Surrogate-model predictions

Compound & Space group & System & Functional & Remark & Result \\
\hline
3C-SiC & F-43m & substitutional C on the Si site as a nearest neighbour of Cl on the C sublattice & surrogate HSE06 & shallow levels aren't counted & position of the +1/0 level above the VBM 2.19 eV \\
β-Ga2O3 & - & nearest-neighbor pair of molybdenum replacing a gallium atom and aluminum substituting for gallium & estimated HSE06 & shallow levels aren't counted & +2/+1 charge-state transition energy above the VBM 2.04 eV \\
monoclinic HfO2 & - & P substituting for Hf next to a Cu interstitial & ML-predicted HSE06 & shallow levels aren't counted & (+2/0) level measured from the valence band maximum 3.59 eV \\
hexagonal GaN & - & Sc_Ga-C_i complex & estimated HSE06 & shallow levels aren't counted & 0/-1 level relative to the VBM 2.79 eV \\
InGaZnO4 & P2/m & Ge atom occupying a Zn site next to interstitial In, an ordered alloy & ML-HSE06 & shallow levels aren't counted & +3/+2 ionization level above the VBM 2.65 eV \\
zinc-blende SiGe & - & substitutional Sc on the Ge sublattice beside a Mg atom occupying a Ge site, an ordered alloy & ML-predicted HSE06 & shallow levels aren't counted & transition level for -1/-3 relative to the VBM 0.72 eV \\
monoclinic ZrO2 & - & Na_Zr-W_Zr complex & ML-HSE06 & shallow levels aren't counted & energy of the -2/-3 transition above the valence band top 4.22 eV \\
α-Al2O3 & - & C_Al-Fe_Al complex & ML-HSE06 & shallow levels aren't counted & transition level above valence band (-1/-2) 5.14 eV \\
Hf0.5Zr0.5O2 in hafnia's polar orthorhombic form, with Hf and Zr in alternate (001) planes & - & Mg-on-Hf substitution and the Zr monovacancy side by side & surrogate HSE06 & shallow levels aren't counted & ε(-1/-2) − E_V 1.55 eV \\
wurtzite ZnO & - & Na_Zn-Cu_i complex & estimated HSE06 & shallow levels aren't counted & thermodynamic charge transition level (+1/0) from the valence band 1.5 eV \\
hexagonal La2O3 & - & interstitial Cu atom in the first coordination shell of the C-on-La substitution & ML-estimated HSE06 & shallow levels aren't counted & position of the -3/-4 level above the VBM 4.16 eV \\
β-Si3N4 & P63/m & single B atom replacing Si directly beside one C atom in place of a host Si atom & estimated HSE06 & shallow levels aren't counted & (-2/-3) level measured from the valence band maximum 4.65 eV \\
bulk 2H-WS2 & - & Ca on W's site next to Hf on W's site & ML-HSE06 & shallow levels aren't counted & ε(0/-1) − E_V 0.22 eV \\
c-Si & - & vanadium in an interstitial position paired with substitutional C & ML-estimated HSE & shallow levels aren't counted & (+/0) level relative to the valence band maximum 0.79 eV \\
bixbyite In2O3 & Ia-3 & complex of La on the In site and P in place of one In atom & surrogate HSE06 & shallow levels aren't counted & ε(+2/0) − E_V 2.53 eV \\
h-BN & P63/mmc & B on N's site next to interstitial Co & estimated HSE06 & shallow levels aren't counted & 0/-1 thermodynamic level (from VBM) 4.09 eV \\
rhombohedral LaAlO3 & R-3c & C_La-Ga_Al complex & ML-estimated HSE06 & shallow levels aren't counted & +4/+3 level relative to the VBM 0.05 eV \\
HfSiO4 & I41/amd & Mg_Si-K_i complex & surrogate HSE06 & shallow levels aren't counted & thermodynamic charge transition level (+1/-1) from the valence band 1.31 eV \\
cubic Y2O3 & - & single O vacancy immediately neighbouring a single Li atom replacing Y & ML-HSE06 & shallow levels aren't counted & ε(+2/+1) − E_V 0.81 eV \\
wurtzite AlN & P63mc & substitutional Zn on the Al sublattice beside Sr substituting for Al & surrogate HSE06 & shallow levels aren't counted & transition level for 0/-1 relative to the VBM 1.14 eV \\
zircon, ZrSiO4 & - & Lu at a Zr site paired with Na in place of one Si atom & ML-estimated HSE06 & shallow levels aren't counted & (+1/0) level measured from the valence band maximum 0.58 eV \\
C & Fd-3m & complex of S on the C sublattice and Cr at an interstitial site at nearest-neighbour separation & ML-predicted HSE06 & shallow levels aren't counted & transition level above valence band (+3/+2) 0.39 eV \\
bixbyite Sc2O3 & - & substitutional carbon on the scandium sublattice next to a carbon interstitial & ML-predicted HSE06 & shallow levels aren't counted & transition level above valence band (+5/+3) 1.59 eV \\
α-quartz SiO2 & - & substitutional As on the Si sublattice next to substitutional Na on the Si sublattice & ML-estimated HSE06 & shallow levels aren't counted & transition level above valence band (0/-1) 2.6 eV \\